formula; method; electron barrier [eV]
W(110) on ThO2(110) (fluorite structure); ML-r²SCAN+rVV10 with HSE06 band edges; 2.22
Pt(001) coating on NaCl(001); ML-r²SCAN+rVV10 with HSE06 band edges; 3.37
Ir(001) on LaAlO3(10−14) (rhombohedral perovskite structure); ML-r²SCAN+rVV10 with HSE06 band edges; 2.16
Cu(001) coating on Ca-terminated CaZrO3(010); ML-r²SCAN+rVV10 with HSE06 band edges; 1.98
Os(0001) coating on NaF(001); ML-r²SCAN+rVV10 with HSE06 band edges; 4.84
Re(0001) coating on NaTaO3(120); ML-r²SCAN+rVV10 with HSE06 band edges; 0.34
Pd(001) coating on Mg-terminated KMgF3(001); ML-r²SCAN+rVV10 with HSE06 band edges; 5.11
Sb(0001) coating on YTaO4(010); ML-r²SCAN+rVV10 with HSE06 band edges; 1.52
Ni(111) coating on NaF(110); ML-r²SCAN+rVV10 with HSE06 band edges; 3.43
Pt(001) coating on ZrSiO4(100); ML-r²SCAN+rVV10 with HSE06 band edges; 2.76
Mo(110) coating on MgCO3(10−14); ML-r²SCAN+rVV10 with HSE06 band edges; 2.32
Ir(111) coating on SrO-terminated SrTiO3(001); ML-r²SCAN+rVV10 with HSE06 band edges; 1.84